Learned estimates of DFT results for real and hypothetical materials:

ML-r2SCAN gives the (111) facet of Nb4Ru (C2/m) a work function of 4.0 eV.
ML-r2SCAN gives Ti2O(PO4)2 (P-1) a static relative permittivity of 11.